Estimates for ideal, clean interfaces

Calculations on Sn(100) on Ni2Si(101) (Co2Si structure) with ML-r²SCAN+rVV10 (remark: this method has passed no lab check, and failed one on pairs that react) yield an ideal work of separation of 2.04 J/m2.